Estimated by a model fitted to DFT

Task: estimate the ML-predicted r2SCAN result for the +2 state of diffusing Be interstitials in Y3Al5O12 [Ia-3d] (garnet).
Answer: hopping barrier for long-range diffusion 0.89 eV